About these data: all values are estimated by a machine-learned model of the named method and are neither calculated nor measured. Some random noise has been added.

This section concerns Ca(111) on C-terminated tungsten carbide-structured WC(0001) with oxygen at a dose of 3.2e14 cm^-2 where the two meet (remark: this method has passed no lab check, and failed one on pairs that react), whose interfacial work of separation in surrogate r2SCAN+rVV10 is 2.96 J/m^2.
The relaxed adhesion energy (work per area to split the interface, minimized over which surface keeps the impurity) that surrogate DFT-r2SCAN assigns to the interface between Pt(111) and HfO2(001) (baddeleyite type) containing 13.3 carbon atoms per square nanometre (remark: not checked against measurements) is about 0.8 J/m^2.
With exchange and correlation described by surrogate DFT-r2SCAN, the energy of segregation (dopant at the optimal interface site minus dopant in the semiconductor) for molybdenum at an interstitial site at the plane of contact between LaGe and Ge(001) (remark: an idealized interface) is -2.1 eV.
Within surrogate DFT-r2SCAN, the relaxed separation work for the Al3Sc(111)-on-rutile-structured IrO2(110) interface carrying 11.7 atoms of manganese per square nanometre (remark: not checked against measurements) comes to 3.4 J/m^2.
Surrogate r2SCAN+rVV10 predicts the relaxed film-substrate work of separation for the interface between In(101) and Sr-terminated cubic perovskite-structured SrMoO3(001) containing 6.4e14 hydrogen atoms per square centimetre (remark: this method has passed no lab check, and failed one on pairs that react) to be 0.87 J/m^2.
